Properties predicted by machine learning for known or invented materials.

Q: What does ML-DD-RSH-CAM give for N(O) in SrZrV₂O₈ (I-4m2) (remark: further charges may be stable)?
A: The trap level Et − Ev (+1/0) is 2.4 eV.

Q: What does ML-r²SCAN with HSE06 band edges give for V(C) in calcium acetylide (I4/mmm) (remark: further charges may be stable)?
A: The trap level Et − Ev (+1/0) is 1.7 eV.